1. TiZr2Cu in P4/nmm: ML-r2SCAN room-temperature resistivity 55 micro-ohm cm
2. CuCoAuSe₃ in P2₁/c: ML-HSE06 estimated E_gap 0.0 eV
3. Zr2Se3S3 in Pm: ML-r2SCAN high-frequency relative permittivity 8.0
4. amorphous B55La45 oxide: ML-r2SCAN with HSE06's shift (remark: a learned potential made the glass; this method failed a lab check) estimated Tauc gap 6.2 eV
5. Mg₂PGe₂(110) surface in C2/c: ML-r2SCAN electron work function 3.7 eV
6. VCrGaRhO₈ in P3m1: ML-r2SCAN E_f -1.9 eV per atom
7. HfZr2Rh2AgPt3 in Amm2: ML-r2SCAN plasma frequency 3.5 eV
8. Sr₂YCu₂Ag₂BiS₇ in P1: ML-HSE06 estimated E_gap 1.7 eV
9. Ti₃B in Pmn2₁: ML-r2SCAN rigidity modulus 80 GPa
10. α-elemental chromium, dilute-limit Sn incorporation: ML-r2SCAN dissolution energy from the elemental solute 1.1 eV
11. Cs3Rb2Si5Te5As5 in Pm: ML-r2SCAN+rVV10 (remark: without LO-TO splitting) highest phonon wavenumber at q = 0 (without LO–TO splitting) 469 cm⁻¹
12. MgRh₃Zn₂ in P4/mmm: ML-r2SCAN rigidity modulus 79 GPa
13. Cu₂TiSe₃ in C2/m, N substitutional on Se (N(Se)), at the chemical potential limit most favorable to the defect: ML-r2SCAN with HSE06 band edges (remark: further charges may be stable) defect formation energy E^f for a mid-gap Fermi level 1.6 eV
14. TiN(001)/YSi(111) stack: ML-r2SCAN+rVV10 (remark: this method failed a lab check) interfacial cleavage energy 1.4 J/m²
15. amorphous Co–Ta–N (35 at.% Co, 30 at.% Ta and 35 at.% N): ML-r2SCAN (remark: a learned potential made the glass) energy of formation from the elements -0.4 eV per atom
16. Ta₂Mn₉Nb₁₂Al₁₄Fe₃ in I4̄: ML-r2SCAN E_f -0.3 eV per atom
17. K4Ba3Tl4Pb2O16 in Pnnm: ML-HSE06 estimated E_gap 1.1 eV
18. amorphous Ni–Pt–Al (42 at.% Ni, 35 at.% Pt and 23 at.% Al): ML-r2SCAN (remark: a learned potential made the glass) energy of formation from the elements -0.4 eV per atom
19. TiBe₄ in I4/mmm, single Be ↔ Ti site swap, charge: 0: ML-r2SCAN close anti-site pair energy 3.1 eV
20. LiHf₂ZrCd₄Sb₄ in C2: ML-r2SCAN E_f -0.4 eV per atom
21. HfSc2Bi4O8F6 in C2/m: ML-HSE06 estimated E_gap 3.8 eV
22. Mn₃Al₂₅Fe₂Pd₁₈Rh₁₂ in Cmmm: ML-r2SCAN plasma frequency 3.6 eV
23. BiInO3/BaHf0.25Ti0.75O3 on NdScO3(001): an ML model of a dielectric-dependent hybrid + SOC (remark: this method failed a lab check) valence-band offset (first layer minus the second layer) 0.8 eV
24. Sc₆AsSe₅(010) surface in C2/m: ML-r2SCAN electron work function 3.1 eV